Machine-learning estimates, not calculations

surrogate r2SCAN+rVV10 run on molybdenum monocarbide (10-10) (P-6m2) on top of indium oxide (110) (Ia-3) (remark: this method failed a lab check: work of separation) finished: separation work = 1.96 J/m^2
surrogate r2SCAN+rVV10 run on Pd7Se4(110) (P2_12_12) on top of HgIn(10-14) (R-3m) finished: separation work = 1.98 J/m^2
surrogate r2SCAN+rVV10 run on Fm-3m Au(110) on Pca21 HfO2(110) (remark: this method failed a lab check: work of separation) finished: separation work = 1.17 J/m^2
surrogate r2SCAN+rVV10 run on platinum monogermanide (001) (Pnma) on top of V3B2(100) (P4/mbm) finished: separation work = 4.01 J/m^2
surrogate r2SCAN+rVV10 run on TiGa3(112) (I4/mmm) on top of neodymium disulfide (100) (P2_1/c) (remark: this method failed a lab check: work of separation) finished: separation work = 1.13 J/m^2
surrogate r2SCAN+rVV10 run on zirconium dodecaboride (100) (Fm-3m) on top of K3OI(100) (Pm-3m) (remark: this method failed a lab check: work of separation) finished: separation work = 2.39 J/m^2
surrogate r2SCAN+rVV10 run on I4/mcm Zr2Ni(110) on Fm-3m NaI(100) (remark: this method failed a lab check: work of separation) finished: separation work = 0.82 J/m^2
surrogate r2SCAN+rVV10 run on SrPd2(111) (Fd-3m) on top of pentaniobium trisilicide (101) (I4/mcm) finished: separation work = 2.62 J/m^2
surrogate r2SCAN+rVV10 run on IrGe4(10-10) (P3_121) on top of Pt3Ge2(001) (Pnma) finished: separation work = 2.05 J/m^2
surrogate r2SCAN+rVV10 run on boron nitride (100) (F-43m) on top of copper aluminum oxide (01-12) (R-3m) finished: separation work = 1.4 J/m^2
surrogate r2SCAN+rVV10 run on AgMg(110) on tantalum carbide (001) (remark: this method has passed no lab check, and failed one on pairs that react) finished: ideal work of separation (W_sep) = 1.57 J/m^2
surrogate r2SCAN+rVV10 run on Ba2Nb5O9(001) (P4/mmm) on top of silicon diselenide (010) (Ibam) (remark: this method failed a lab check: work of separation) finished: separation work = 0.68 J/m^2